Compound, Space group, Case, Functional, Remark, Result
ReK2Cl5F, "I4mm, #107", -, ML-r2SCAN+rVV10, -, predicted bandgap energy 1.8 eV
NiAl(110) on LaGaO3(100) (orthorhombic perovskite structure), -, -, ML-r2SCAN+rVV10, this method failed a lab check, W_sep 1.5 J/m²
Zn, R-3m, dilute Ru solute, ML-r2SCAN+rVV10, -, solution energy E_sol (elemental solute reference) 0.2 eV
AcNaSe2, "R-3m, #166", temperature: 300, ML-r²SCAN, -, "average LTC at 300 K excluding isotope scattering, from r2SCAN Boltzmann transport calculations 1.9 W/(m K)"
ThMg2SiN4, "P3_121, #152", "N_{i} center, at the chemical potential limit most favorable to the defect", ML-r2SCAN with HSE06 band edges, further charges may be stable, defect formation energy E^f for a mid-gap Fermi level 3.0 eV
InIr4Y5, "P4/mmm, #123", (201) surface, ML-r²SCAN, -, work function φ 3.3 eV
SnAg2BaSe3S, "P1, #1", -, ML-r2SCAN+rVV10, -, effective mass (holes) 0.4 mₑ
hexagonal Mg(0001) grown on tetragonal Pd4Se(001), -, -, ML-r2SCAN+rVV10, this method failed a lab check, W_sep 3.4 J/m²
NdPS, "Pnma, #62", -, ML-r²SCAN, without LO-TO splitting, highest optical phonon frequency at Γ 412 cm⁻¹
Pt5Ag5V8Lu2, "Cc, #9", -, ML-r²SCAN, -, shear modulus G 54 GPa
Ag4RhAu3, P63/mmc, (10-12) surface, ML-r²SCAN, -, r²SCAN adsorption energy of S -1.3 eV
H15Au2C21SO4F7, "P2_1, #4", -, ML-r2SCAN+rVV10, -, E_form -0.4 eV/atom
"non-crystalline Ga-B-Ba-O-N (cation ratio Ga:B:Ba = 79:11:10, N/(N+O) = 0.63)", -, -, ML-r2SCAN with HSE06's shift, a learned potential made the glass; this method failed a lab check, predicted Tauc-plot optical bandgap 2.8 eV
Pt6Sn4Fe5Y2, "I4/mmm, #139", -, ML-r²SCAN, -, predicted bandgap energy 0.0 eV
amorphous Ta41Ga37Nb22 oxide, -, -, ML-r²SCAN, a learned potential made the glass, DC dielectric constant 15
La3YN4, Pm-3m, (111) surface, ML-r²SCAN, -, valence band maximum below the vacuum level 2.6 eV
Mg6Si3Sn3As4P8, "P2_1, #4", -, ML-r²SCAN, -, electronic contribution to the dielectric constant 8
CdBr2, P42/nmc, -, ML-HSE06, -, electronic contribution to the dielectric constant 3.5
V15NbSr24O64, "R3m, #160", (02-21) surface, ML-r²SCAN, -, valence band maximum below the vacuum level 5.7 eV
SrLaAgS3, P21, -, ML-HSE06, -, predicted bandgap energy 2.5 eV
Co2PdAu8, Immm, -, ML-r²SCAN, -, unscreened plasma frequency 4.1 eV
InBiS3, "Pnma, #62", (001) surface, ML-r2SCAN+rVV10, -, surface formation energy 0.3 J/m²
AuGa2/SiGe(100), -, -, ML-r2SCAN with HSE06 band edges, this method failed a lab check, Schottky barrier to the conduction band 0.8 eV
AgCuBa2, "Amm2, #38", -, ML-r²SCAN, -, E_form -0.1 eV/atom